Please note that all values here are machine-learned estimates of the indicated method's results, not actual calculations or measurements. Some random noise has been added.

With ML-predicted r2SCAN+rVV10, the impurity-modified work of separation for an interface holding 0.60 ML of N between Fe (110) and TiN (001) (remark: this method has passed no lab check, and failed one on pairs that react) is about 1.5 J/m².
Based on ML-predicted r2SCAN+rVV10, the interfacial work of separation for Ni (111) on Ta-terminated ε-TaN-structured TaN (0001) with 2.9e14 atoms/cm² of C where the two meet (remark: this method has passed no lab check, and failed one on pairs that react) is estimated at about 5.4 J/m².
Using ML-predicted r2SCAN+rVV10, we find that the work of separation (relaxed separated slabs minus the joined interface, per unit area, with the impurity on its preferred side) for the interface between RuAl (110) and CaF2 (110) containing S at 0.58 monolayer coverage (remark: this method failed a lab check: a work of adhesion's change between two substrates) is about 0.4 J/m².
The ML-predicted DFT (r2SCAN) segregation energy (best interface site versus semiconductor bulk, negative values favour pile-up) for the Co interstitial at the junction of GdSi (FeB type) and SiGe (001) (remark: an idealized interface) is about -3.97 eV.
The ML-predicted r2SCAN+rVV10 functional places the work of separation (relaxed separated slabs minus the joined interface, per unit area, with the impurity on its preferred side) for an interface holding Cl at a coverage of 1.43 ML between Sb (0001) and CoSi2 (111) (remark: this method has passed no lab check, and failed one on pairs that react) at 0.66 J/m².
Next is the Al (111)/N-terminated Ti3AlN (001) interface with an amount of N equivalent to 0.96 ML (remark: not checked against measurements), where ML-predicted DFT (r2SCAN) puts the work of separation (relaxed, with the impurity staying on whichever surface gives the lower energy) at 2.02 J/m².
When a complex of substitutional vanadium and a hafnium interstitial in diamond-cubic Ge is treated with ML-predicted hybrid DFT (HSE06), the binding energy (neutral defects, positive = bound) is 1.4 eV.
With the ML-predicted hybrid DFT (HSE06) functional, the binding energy of the added interstitial for a cluster of two Te substituted next to a vacancy in diamond cubic Si (Fd-3m) with the Nb_i defect attached (remark: all defects neutral) works out to 2.0 eV.
Note that the ML-predicted DFT (r2SCAN) relaxed work of adhesion for the Ag (111)/ε-TaN-structured TaN (10-11) stack with 7.2 Ti atoms per square nanometre between the layers (remark: not checked against measurements) is 2.2 J/m².
The ML-predicted r2SCAN+rVV10 work of separation (relaxed, with the impurity staying on whichever surface gives the lower energy) for an overlayer of Ag (111) on NiGe (111) with a sheet density of 4.9e14 H atoms per cm² at the buried interface (remark: this method has passed no lab check, and failed one on pairs that react) is 1.8 J/m².
Within ML-predicted r2SCAN+rVV10, the work of separation (relaxed separated slabs minus the joined interface, per unit area, with the impurity on its preferred side) for Re (0001) deposited over S at 0.60 monolayer coverage on Mo2N (001) (remark: this method has passed no lab check, and failed one on pairs that react) comes to 1.5 J/m².
Estimated interfacial dopant segregation energy for Ni3Ge on Si (111) with Al at a site normally held by Si at the interface (remark: an idealized interface) (ML-predicted DFT (r2SCAN)): -1.5 eV.
The interface segregation energy (lowest-energy interface site minus semiconductor bulk site) for an interface between amorphous Al0.8Y0.2O1.5 and Ge (001) containing interstitial Al (remark: an idealized interface; a learned potential made the glass), according to ML-predicted DFT (r2SCAN), is about -4.5 eV.
ML-predicted DFT (r2SCAN) | Nb at an interstitial site at the junction of Mo3Ge and Si (110) (remark: an idealized interface) | best-site segregation energy (interface minus semiconductor interior) | -2.10 eV
